# A fitted model's guesses for possibly hypothetical materials

ML-r²SCAN predicts that Rh$_7$Ir$_2$Ni$_7$Mg$_6$Y$_2$ in P6$_3$/mmc has a resistivity–mean free path product along the worst axis of 27.0 ×10⁻¹⁶ Ω m².

ML-r2SCAN shifted to the HSE06 gap gives yttrium oxyfluoride in P4/nmm a Δn(589 nm) of 0.049.

ML-r²SCAN gives MnYAsO$_6$ in P312 an optical polarizability of 13.3 Å³ per formula unit.

ML-r²SCAN predicts that CoFeO3 in Pnma has a mass per unit volume of 5.83 g/cc.

ML-r2SCAN+rVV10 and r2SCAN predicts that Ba2YAlSe5 in Cmc21 has a highest infrared intensity among the vibrational modes of 469 km/mol.

ML-r2SCAN+rVV10 gives ordered SnSe$_{0.5}$S$_{0.5}$ in R3m (at 300 kelvin) a frequency at 50% cumulative lattice thermal conductivity of 40.2 cm^-1.

ML-r²SCAN predicts that Sr2TiI4Ge3 in P-4m2 has a reflectance (λ = 650 nm) of 30.8 %.

ML-r²SCAN predicts that Sr3InN3 in P63/m has an effective mass of conduction electrons within the a–b plane of 0.244 m₀.

ML-r²SCAN gives In$_4$Ru$_4$Ba in I4/m a real relative permittivity (n² − k²) at 633 nm of -0.8.

ML-r²SCAN predicts that GeMn2AlC2 in P63/mmc has a max. atomic-sphere spin moment m$_s$ of 2.21 Bohr magnetons.

ML-r2SCAN+U predicts that Ag$_2$CrO$_6$P in C2/m has an estimated dE_g^dir/d ln V of 0.09 eV.

ML-r²SCAN gives Nb4SeS3 in P-6m2 a Debye temperature of 479 K.

ML-r²SCAN gives Sr2CaYNi3 in R-3m an ε″ (interband, 5 eV) of 2.64.

ML-r2SCAN+rVV10 gives Bi$_2$ScCa in I4/mmm a lowest plasmon frequency of 13.8 eV.

ML-r²SCAN predicts that Pt$_4$ZrMg$_3$ in P4/mmm has an elastic constant C$_{44}$ of 75.4 GPa.

ML-r2SCAN+U predicts that BiCuO3 in P-1 has an E-modulus of 84 GPa.

ML-r2SCAN and r2SCAN+rVV10 gives Sn$_2$BeMgP$_4$ in I$\bar{4}$ a lattice contribution to the static dielectric constant of 2.17.

ML-r2SCAN+rVV10 predicts that InCo$_2$Te$_3$ in Cc has a vibrational contribution to the free energy at 50 K of 22.7 meV atom⁻¹.

ML-r2SCAN and r2SCAN+rVV10 gives GeW7I15Cl17 in P-31m an ω$_{LO}$,max of 338 cm^-1.

ML-r²SCAN predicts that Co$_4$Mn$_2$BaGe$_2$ in P4/mmm has an ε″ (interband, 0.75 eV) of 32.1.

ML-revTPSS predicts that Zr$_6$Nb$_2$Ge$_5$As$_3$Ru$_9$Rh$_2$ in R3m has a mass per unit volume of 9.4 g/cc.

ML-DD-r2SCANH with spin-orbit coupling predicts that Lu5Ga5As3P3Se6 in C2/c has a DD-r²SCANH direct–fundamental gap difference E$_g$,dir − E$_g$ of 0.095 eV.

ML-r²SCAN predicts that the neutral Ge vacancy (VGe) in PdMnGe in P$\bar{6}$2m (Ge-rich growth conditions) has an unrelaxed defect formation energy of 1.25 eV.

ML-HSE06 predicts that an O substitutional on N (ON) in molybdenum dinitride in P6$_3$/mmc (remark: further charges may be stable) has a (0/1-) defect level below the bottom of the conduction band of 0.52 eV.

ML-r2SCAN+U predicts that VMg$_5$O$_6$ in C2/m (at 300 kelvin) has a median heat-carrier lifetime of 11.6 ps.

ML-r²SCAN gives SnPd$_2$Hf$_2$ in Fdd2 a ρλ product along the best axis of 21.1 ×10⁻¹⁶ Ω m².

ML-r2SCAN with HSE06 band edges gives the IrSn$_2$/H-terminated diamond(110) interface (remark: this method failed a lab check) a φ$_{Bp}$ of 0.35 eV.

ML-r²SCAN gives In$_4$Zn$_3$RhBa$_2$ in P$\bar{4}$m2 a reflectance (λ = 550 nm) of 57.7 %.

ML-r2SCAN+rVV10 predicts that Ti$_2$C(100) [Fd$\bar{3}$m] on BaNb$_4$O$_6$(001) [P4/mmm] has a CPD of 0.74 eV.

ML-r²SCAN gives Al$_4$Ni$_{15}$V in P4/m an rms band velocity at the Fermi level of 2.25 ×10⁵ m/s.

ML-r²SCAN predicts that Fe2Co6Pd4Pt2N in Pm-3m has a universal anisotropy index A^U of 0.41.

ML-r2SCAN shifted to the HSE06 gap predicts that Ag$_2$Ga$_3$AlF$_{14}$ in P$\bar{1}$ has a direct absorption onset at α = 1 μm⁻¹ of 5.41 eV.